Learned estimates of DFT results for known or invented materials (not calculations):

We ran ML-r²SCAN on non-crystalline Ta61Y35Si4 (remark: a learned potential made the glass) and found that its gravimetric density is 10.45 g/cc. We ran ML-r²SCAN on NaInP2O7 [P2_1] and found that its static k value is 6.7. We ran ML-HSE on 61Al2O3-39La2O3 glass (mol%) (remark: a learned potential made the glass) and found that its estimated gap with tail states is 5.20 eV. We ran ML-r²SCAN on the (001) surface of Ce2Mn2Si2C [C2/m] and found that its r²SCAN ΔE_ads(N) is -1.36 eV. We ran ML-r²SCAN on the Y–Be exchange defect in BeY2Se4 [Fd-3m] (charge: 0) and found that its ΔE for site exchange of a nearby atom pair is 1.59 eV. We ran ML-HSE on YZrTaN4 (001) [Pnma] (from the bulk band edges) and found that its ionization energy is 5.46 eV. We ran ML-r²SCAN on Hf4GaB6 [P-6m2] and found that its ΔE_f is -0.92 eV atom⁻¹. We ran ML-r²SCAN on amorphous Si81Al10Y9 oxide (remark: a learned potential made the glass) and found that its estimated gap with tail states is 4.90 eV. We ran ML-optB86b-vdW on Pt4Hg2Ni [Immm] and found that its estimated energy band gap is 0.00 eV. We ran ML-r²SCAN on Sr5Pt6Ga6 (321) [Im-3m] and found that its vacuum work function is 2.91 eV. We ran ML-HSE on Ba2Tl2FeGeS7 [R-3] and found that its estimated energy band gap is 1.81 eV. We ran ML-r²SCAN on Ca4In2Al (0001) [R-3m] and found that its vacuum work function is 2.70 eV. When Sc27Te32Se41 glass is calculated with ML-r²SCAN+D3 (remark: a learned potential made the glass), the formation energy E_f is -0.73 eV atom⁻¹. We ran ML-r²SCAN on Be2ZnC3N6 [I-43m] and found that its elastic shear modulus is 39.2 GPa. We ran ML-r²SCAN+rVV10 on monolayer InSe/CoSi2(111) and found that its rigid work of separation is 0.32 J/m2. We ran ML-r²SCAN on Sc6PSe5 [C2/m] and found that its ω_p is 3.32 eV. We ran ML-r²SCAN+rVV10 on Mn5Sc2S8 [I-4m2] and found that its elastic shear modulus is 15.0 GPa. We ran ML-r²SCAN with HSE06 band edges on a vacancy on the tellurium sublattice in SnIrTe [P2_1] (remark: further charges may be stable) and found that its ε(0/−1) − E_v is 0.61 eV. When Hf2Th2VN5 (310) [I4/m] is calculated with ML-r²SCAN+rVV10, the vacuum work function is 2.56 eV. We ran ML-r²SCAN+rVV10 on In(101) in contact with rutile-type GeO2(100) (remark: this method failed a lab check) and found that its ideal work of separation is 0.50 J/m2. When GeSi5 [I-4m2] is calculated with ML-DD-RSH-CAM with spin-orbit coupling, the estimated energy band gap is 0.98 eV. When a lead-on-bismuth substitution in BiOCl [P4/nmm] is calculated with ML-r²SCAN+rVV10 with HSE06 band edges (remark: further charges may be stable), the ε(+1/0) − E_v is 0.77 eV. We ran ML-r²SCAN+U on PrNd2Tl2FeF18 [Pm] and found that its conduction-band effective mass is 1.28 m₀. When Cu with P in solid solution (550 K) is calculated with ML-r²SCAN, the segregation free energy at grain boundaries (ΔF_seg) is -0.87 eV.